Neural-network predictions (not first-principles results).

ML-r2SCAN meta-GGA run on Zn17Sm2 (P6_3/mmc) finished: elastic shear modulus = 62 GPa
ML-r2SCAN meta-GGA run on Ti4Nb7AgTe9 (C2/m) finished: elastic shear modulus = 29.6 GPa
ML-r2SCAN meta-GGA run on ZnRh2Sr2 (Immm) finished: electrical resistivity at 300 K = 18.0 micro-ohm cm
ML-r2SCAN meta-GGA run on Be2EuAs2 (P-3m1) finished: plasma frequency ωp = 1.30 eV
ML-r2SCAN+rVV10 run on Ag3Ga (P-6m2) finished: incompressibility = 105 GPa
ML-r2SCAN meta-GGA run on WNdSbO6 (Pca2_1) finished: ΔEf = -2.52 eV atom⁻¹
ML-r2SCAN+U run on MnBaF5 (C2/c), (1 1 -2)-oriented surface finished: surface energy = 0.33 J/m2
ML-r2SCAN meta-GGA run on PdCaO (Pmmn) finished: estimated VBM–CBM gap = 0.00 eV
ML-r2SCAN with HSE06 band edges run on Zn2MoO4(PoO3) (P21), Tm on Po's site (remark: further charges may be stable; 4f levels left out) finished: (0/1−) thermodynamic transition level above the valence band edge = 1.59 eV
ML-r2SCAN meta-GGA run on ScPrSiO5 (C2/c), at a temperature of 300 K finished: lattice thermal conductivity κl in the absence of isotopic disorder = 3.5 W/(m K)
ML-HSE06 with spin–orbit coupling run on junction between AlxGa1−xAs (x = 0.25) and GaP, (110) orientation, at the in-plane lattice constant of Ge (remark: this method failed a lab check) finished: valence-band edge of Al0.25Ga0.75As above that of GaP = 0.20 eV
ML-r2SCAN meta-GGA run on Ni3Sn/a-HfO2 interface (remark: a learned potential made the glass; this method failed a lab check) finished: EWF = 4.21 eV